Estimates, from a fitted model

For each compound: ML-estimated Debye temperature θ_D [K]; ML-estimated Young's modulus [GPa]; ML-estimated formation enthalpy [eV/atom]
PrH3 [Fm-3m] 390 113 -0.60
ScPd2 290 142 -0.8
Sn2Mo 310 166 -0.05
PdPt2Sn 270 193 -0.55
Ga2.6Zn0.4Co2B2N2.9 470 197 -0.50
La(Ge3Rh)4 300 121 -0.43
Nb1.57Ru0.43 370 220 -0.20
NiB3 820 324 -0.13
La4Ti5Ge4O22 480 163 -3.1
Eu2PdGe3 240 90 -0.8
Nd0.2Er0.8 180 61 -0.07
SrCuSn 240 67 -0.42
NdBiP 200 73 -1.0
CeAlHo2 180 62 -0.29
Au0.4Pd0.6Te2 190 64 -0.21
K3SrAg4As3 200 45.2 -0.49